Machine-learning estimates, not calculations

| crystal | theory | remark | work of separation [J/m²] |
|---|---|---|---|
| film of SrSb2O6(11-20) (P-31m) on CdF2(110) (Fm-3m) | ML-estimated r2SCAN+rVV10 | - | 1.36 |
| P63/mmc Be(0001) on R-3m LiRhO2(0001) | ML-estimated r2SCAN+rVV10 | this method failed a lab check: work of separation | 0.78 |
| film of Pd4S(110) (P-42_1c) on BaPd(010) (Cmcm) | ML-estimated r2SCAN+rVV10 | - | 2.21 |
| film of YH2(110) (Fm-3m) on Ta(110) (Im-3m) | ML-estimated r2SCAN+rVV10 | - | 2.15 |
| Pnma Ni2Si(100) on Fm-3m Pd(110) | ML-estimated r2SCAN+rVV10 | - | 4.25 |
| Mo(110) on TaN-ended TaN(11−21) (ε-TaN structure) | ML-estimated r2SCAN+rVV10 | this method has passed no lab check, and failed one on pairs that react | 3.59 |
| P6/mmm TaB2(0001) on Pmc21 AlGaN2(100) [wurtzite (11-20)] | ML-estimated r2SCAN+rVV10 | this method failed a lab check: work of separation | 3.12 |
| film of LaSn3(111) (Pm-3m) on KMnF3(111) (Pm-3m) | ML-estimated r2SCAN+rVV10 | this method failed a lab check: work of separation | 1.1 |
| film of Bi(01-15) (R-3m) on KTbS2(10-14) (R-3m) | ML-estimated r2SCAN+rVV10 | this method failed a lab check: work of separation | 0.33 |
| I41/amd Sn(100) on I4/mcm KInTe2(110) | ML-estimated r2SCAN+rVV10 | this method failed a lab check: work of separation | 0.55 |
| Co(0001) on Zr-ended CaZrO3(010) (orthorhombic perovskite structure) | ML-estimated r2SCAN+rVV10 | this method failed a lab check: a work of adhesion's change between two substrates | 1.5 |
| film of CdTe(110) (F-43m) on PbTiO3(100) (P4mm) | ML-estimated r2SCAN+rVV10 | - | 0.45 |